# Values estimated by a neural network for real and hypothetical materials (not first-principles results)

TbNbO4 [P2/c] by ML-r2SCAN0 => static dielectric constant 16.0
Mg3RuO5 [Cmme] by ML-r2SCAN+U and HSE06 => static dielectric constant 13.3
AgScBaS3 [#12] by ML-r²SCAN => static dielectric constant 20.0
Pm5Sc3O12 [#230] by ML-HSE06+D3 => static dielectric constant 17.5
TiMnCaSrO6 [#28] by ML-r2SCAN+U and HSE06 => static dielectric constant 61.0
LiNi2AlO6 [C2/m] by ML-r2SCAN+U, with HSE06's ε∞ => static dielectric constant 11.1
Ag2Ga4Li2TeS7 [#7] by ML-r2SCAN and HSE06 => static dielectric constant 8.2
MgCu2O2 [#141] by ML-r²SCAN => static dielectric constant 11.8